Machine-learning estimates, not calculations

- monoclinic Ni3Sn4(001) on cubic BeS(110): ML-r2SCAN+rVV10 (remark: this method failed a lab check: work of separation) work of interfacial separation 0.52 J m-2
- Zn(0001)/LaAlO3(11−20) interface: ML-r2SCAN+rVV10 (remark: this method failed a lab check: a work of adhesion's change between two substrates) work of separation (WoS) 0.79 J m-2
- fcc Pt(100) on hexagonal TaSi2(10-10): ML-r2SCAN+rVV10 work of interfacial separation 5.2 J m-2
- P-3m1 AgScSe2(10-12) on Pnma SnSe(100): ML-r2SCAN+rVV10 work of interfacial separation 0.34 J m-2